Approximate values from a learned model for real and hypothetical materials.

amorphous Al70Ca18Cu12 oxide
functional: ML-r2SCAN with HSE06's shift
remark: a learned potential made the glass; this method failed a lab check
predicted Eg (Tauc): 4.49 eV

YCo3Si2 (space group Imma)
functional: ML-DFT (r2SCAN)
ΔHf: -0.59 eV atom⁻¹

MgAu3 (space group No. 194), neutral vacant magnesium site (Va_Mg), Mg-rich limit
functional: ML-DFT (r2SCAN)
formation energy: 2.09 eV

Cu3Au(111) on top of MgF2(110)
functional: ML-r2SCAN+rVV10
remark: this method failed a lab check
work of interfacial separation per unit area: 0.54 J m-2

amorphous Y90In10 oxide
functional: ML-r2SCAN with HSE06's shift
remark: a learned potential made the glass; this method failed a lab check
predicted Eg (Tauc): 4.60 eV

Ho5Ta9Si3B8 (space group No. 140), (211) surface
functional: ML-DFT (r2SCAN)
specific surface energy: 2.32 J m-2

Ti3TcW2O12 (space group No. 28)
functional: ML-HSE06, on the structure from r2SCAN+U
electronic dielectric constant: 7.47

Ta16Al13.3B7Zr2.7O30.4N30.4 glass
functional: ML-r2SCAN+rVV10
remark: a learned potential made the glass
material density: 6.32 g/cc

interface of In0.6875Al0.25Ga0.0625P with Al0.5In0.5Sb, pseudomorphic on InAs(001)
functional: ML-HSE06+SOC
remark: this method failed a lab check
VBO (In0.6875Al0.25Ga0.0625P − In0.5Al0.5Sb): -0.84 eV

indium-antimony-selenium glass (7 at.% In, 19 at.% Sb and 74 at.% Se)
functional: ML-r2SCAN+rVV10
remark: a learned potential made the glass
formation energy per atom: -0.13 eV atom⁻¹

Hf3Te2 (space group No. 139)
functional: ML-r2SCAN+rVV10
mean linear CTE at room temperature: 10.1 ppm/K

La3As4 (space group P2/c), (010) surface
functional: ML-RPBE
sulfur adsorption energy calculated with the RPBE functional: -1.55 eV

ScP2 (space group Pnma), (210) surface
functional: ML-DFT (r2SCAN)
work function Φ: 4.41 eV

Ag3In5 (space group No. 65), (110) surface
functional: ML-DFT (r2SCAN)
specific surface energy: 0.49 J m-2

tetragonal Mg2TiO4, substitutional iron on the magnesium site (Fe_Mg)
functional: ML-hybrid DFT (HSE06)
remark: further charges may be stable
(+1/0) CTL above the VBM: 3.35 eV

amorphous Ge40Te40As20
functional: ML-DFT (r2SCAN)
remark: a learned potential made the glass
static dielectric constant: 25.0